Approximate values from a learned model for known or invented materials (not calculations)

1. Mo4O11 (Pmc21): ML-r²SCAN+U magnetisation 0.01 T
2. Mg2IrTcO6 (R3, #146): ML-r²SCAN magnetisation 0.20 T
3. La2NiTiS5 (Cmc21): ML-r²SCAN magnetisation 0.01 T
4. VAu3P3 (I222, #23): ML-r²SCAN+rVV10 magnetisation 0.01 T